Estimates for ideal, clean interfaces

ML-estimated r2SCAN+rVV10 run on Cmc21 Si2N2O(110) on Pnnm RuAs2(010) finished: work of interfacial separation = 1.13 J/m^2
ML-estimated r2SCAN+rVV10 run on LaMg(110) (Pm3̄m)/LaRu₂(110) (Fd3̄m) stack finished: work of interfacial separation = 3.06 J/m^2
ML-estimated r2SCAN+rVV10 run on Nb₃Te(110) (Pm3̄n)/HfO₂(100) (P4₂/nmc) stack (remark: this method failed a lab check: work of separation) finished: work of interfacial separation = 2.35 J/m^2
ML-estimated r2SCAN+rVV10 run on Fd-3m SrPd2(100) on Pbca ZnSb(100) (remark: this method failed a lab check: work of separation) finished: work of interfacial separation = 1.93 J/m^2
ML-estimated r2SCAN+rVV10 run on Cu(100) (Fm3̄m)/Li₃Sb(100) (Fm3̄m) stack (remark: this method failed a lab check: work of separation) finished: work of interfacial separation = 1.56 J/m^2
ML-estimated r2SCAN+rVV10 run on Ge₄As₂Te₇(0001) (R3̄m)/Ca₂PI(0001) (R3̄m) stack finished: work of interfacial separation = 0.16 J/m^2
ML-estimated r2SCAN+rVV10 run on Ge₄As₂Te₇(0001) (R3̄m)/AgScO₂(0001) (R3̄m) stack finished: work of interfacial separation = 1.06 J/m^2
ML-estimated r2SCAN+rVV10 run on Na(100) (Im3̄m)/BaSnO₃(110) (Pm3̄m) stack (remark: this method failed a lab check: work of separation) finished: work of interfacial separation = 1.23 J/m^2
ML-estimated r2SCAN+rVV10 run on Mg(0001) on MoN(0001) (δ-MoN structure) (remark: this method has passed no lab check, and failed one on pairs that react) finished: work of separation (WoS) = 3.05 J/m^2
ML-estimated r2SCAN+rVV10 run on AlN(0001)A (P6₃mc)/SrY₂O₄(100) (Pnma) stack finished: work of interfacial separation = 1.29 J/m^2
ML-estimated r2SCAN+rVV10 run on P4/mmm MnPt(110) on Pm-3m RbCaF3(110) (remark: this method failed a lab check: work of separation) finished: work of interfacial separation = 0.85 J/m^2
ML-estimated r2SCAN+rVV10 run on Pm-3m VRh3(100) on Pnnm CuSe2(101) finished: work of interfacial separation = 3.96 J/m^2
ML-estimated r2SCAN+rVV10 run on NiSi(001) (Pnma)/Ta(110) (Im3̄m) stack finished: work of interfacial separation = 4.28 J/m^2
ML-estimated r2SCAN+rVV10 run on YAg(110) (Pm3̄m)/TlF(100) (Pbcm) stack (remark: this method failed a lab check: work of separation) finished: work of interfacial separation = 0.79 J/m^2
ML-estimated r2SCAN+rVV10 run on Ta-ended tungsten carbide-type TaN(101̄1)/Pd(111) interface (remark: this method has passed no lab check, and failed one on pairs that react) finished: work of separation (WoS) = 5 J/m^2
ML-estimated r2SCAN+rVV10 run on Ba₃SnO(100) (Pm3̄m)/InBi(001) (P4/nmm) stack finished: work of interfacial separation = 1.19 J/m^2
ML-estimated r2SCAN+rVV10 run on Sr-ended SrZrO₃(010)/Hf(0001) interface (remark: this method failed a lab check: a work of adhesion's change between two substrates) finished: work of separation (WoS) = 1.33 J/m^2
ML-estimated r2SCAN+rVV10 run on Bi₂In₄S₉(001) (P2₁/m)/V₂MoO₈(010) (Cmm2) stack finished: work of interfacial separation = 0.94 J/m^2
ML-estimated r2SCAN+rVV10 run on TbHg(100) (Pm3̄m)/Cd(101̄0) (P6₃/mmc) stack finished: work of interfacial separation = 2 J/m^2
ML-estimated r2SCAN+rVV10 run on Be(0001) (P6₃/mmc)/YSi(010) (Cmcm) stack finished: work of interfacial separation = 2.25 J/m^2
ML-estimated r2SCAN+rVV10 run on TbHg(111) (Pm3̄m)/Ti₂AlC(0001) (P6₃/mmc) stack finished: work of interfacial separation = 3.03 J/m^2
ML-estimated r2SCAN+rVV10 run on AuZn(110) (Pm3̄m)/LiTl(110) (Pm3̄m) stack finished: work of interfacial separation = 1.6 J/m^2
ML-estimated r2SCAN+rVV10 run on TiB₂(0001) (P6/mmm)/Cs₂S₃(110) (Cmc2₁) stack (remark: this method failed a lab check: work of separation) finished: work of interfacial separation = 1.73 J/m^2
ML-estimated r2SCAN+rVV10 run on Li₂SiO₃(100)/CuZn(110) interface (remark: this method failed a lab check: a work of adhesion's change between two substrates) finished: work of separation (WoS) = 0.52 J/m^2
ML-estimated r2SCAN+rVV10 run on Mo(100) (Im3̄m)/BiOBr(001) (P4/nmm) stack (remark: this method failed a lab check: work of separation) finished: work of interfacial separation = 0.78 J/m^2
ML-estimated r2SCAN+rVV10 run on I41/amd Mo2N(001) on P213 PtAl(100) finished: work of interfacial separation = 2.79 J/m^2
ML-estimated r2SCAN+rVV10 run on NiSi(001) (Pnma)/NaTlO₂(101̄4) (R3̄m) stack (remark: this method failed a lab check: work of separation) finished: work of interfacial separation = 2.51 J/m^2
ML-estimated r2SCAN+rVV10 run on TaGe₂(101̄0) (P6₂22)/CdSnP₂(110) (I4̄2d) stack (remark: this method failed a lab check: work of separation) finished: work of interfacial separation = 1.77 J/m^2
ML-estimated r2SCAN+rVV10 run on BeO(101̄0)/Li(110) interface (remark: this method failed a lab check: a work of adhesion's change between two substrates) finished: work of separation (WoS) = 0.65 J/m^2
ML-estimated r2SCAN+rVV10 run on ZrN(110)/Pt(001) interface (remark: this method has passed no lab check, and failed one on pairs that react) finished: work of separation (WoS) = 4.69 J/m^2
ML-estimated r2SCAN+rVV10 run on RuO₂(101) (P4₂/mnm)/ZnSiO₃(100) (C2/c) stack (remark: this method failed a lab check: work of separation) finished: work of interfacial separation = 1.27 J/m^2
ML-estimated r2SCAN+rVV10 run on Fm-3m Al(100) on Pm-3m Ti3InN(100) finished: work of interfacial separation = 2.89 J/m^2